Estimates for ideal, clean interfaces

1. monoclinic MoO2 (100)/ZnSnSb2 (110): ML-estimated r2SCAN+rVV10 (remark: this method failed a lab check: work of separation) work of separation 0.78 J/m²
2. NbIr3 (100)/Ba3SnO (110): ML-estimated r2SCAN+rVV10 work of separation 2.18 J/m²
3. Ir (111)/MoSi2 (101): ML-estimated r2SCAN+rVV10 work of separation 4.84 J/m²
4. Os (10-10)/LiRhO2 (10-14): ML-estimated r2SCAN+rVV10 (remark: this method failed a lab check: work of separation) work of separation 2.7 J/m²
5. TaB (111)–Ir (111) interface: ML-estimated r2SCAN+rVV10 (remark: this method has passed no lab check, and failed one on pairs that react) work of separation 5.25 J/m²
6. Pnma PtSi(011) on F-43m AlP(100): ML-estimated r2SCAN+rVV10 (remark: this method failed a lab check: work of separation) work of separation 1.96 J/m²
7. Nb3Ge (100)/FeS2 (100): ML-estimated r2SCAN+rVV10 (remark: this method failed a lab check: work of separation) work of separation 3.46 J/m²
8. PtSn (10-10)/BeF2 (01-11): ML-estimated r2SCAN+rVV10 (remark: this method failed a lab check: work of separation) work of separation 0.46 J/m²
9. PdCu3 (110)/HoTl (111): ML-estimated r2SCAN+rVV10 work of separation 3.06 J/m²
10. Mo3Te4 (01-12)/XeF4 (10-2): ML-estimated r2SCAN+rVV10 (remark: this method failed a lab check: work of separation) work of separation 1 J/m²
11. Fm-3m Ni(111) on Pm-3m NbIr3(111): ML-estimated r2SCAN+rVV10 work of separation 4.83 J/m²
12. Mn2Au (001)/ZrC (100): ML-estimated r2SCAN+rVV10 work of separation 3.56 J/m²
13. ErAs (100)/Tc (0001): ML-estimated r2SCAN+rVV10 work of separation 2.54 J/m²
14. Im-3m Mo(100) on Pm-3m TbMg(110): ML-estimated r2SCAN+rVV10 work of separation 3 J/m²
15. Li (100)/Ag (111): ML-estimated r2SCAN+rVV10 work of separation 1.57 J/m²
16. AgGaS2 (103)/K2Te (111): ML-estimated r2SCAN+rVV10 work of separation 0.48 J/m²